Estimates, from a fitted model

For each compound: ML-estimated Debye θ [K]; ML-estimated energy of formation [eV/atom]
DyNiAs | 311 -1.09
Dy0.3Gd0.7 | 175 -0.07
La3Pt4Sn13 | 216 -0.67
Mo0.69Re0.31 | 384 0.02
Mg0.9Cd0.1CoSb | 319 -0.27
Cr0.16Rh3.5Bi1.84S2 | 203 -0.40
Fe3CoSi | 431 -0.27
cubic TbAlGe4 (F-43m, cubic) | 300 -0.39
orthorhombic Ag2S5 (P212121, orthorhombic) | 197 -0.05
Zr5GeSb3 | 319 -0.94
BeBi | 217 0.14
ErZnS | 303 -1.44
SrLaBaO4 | 330 -3.20
AgGa0.55In0.45Se2 | 184 -0.49
Mg2.96Y0.04Sb2 | 226 -0.50
SmB2Os3 | 350 -0.35